# Approximate values from a learned model for real and hypothetical materials

- TiSi2(010) [Fddd]/CdAs2(100) [I4_122] stack: ML-r2SCAN+rVV10 with HSE06 band edges (remark: this method failed a lab check) Schottky barrier to the conduction band 0.2 eV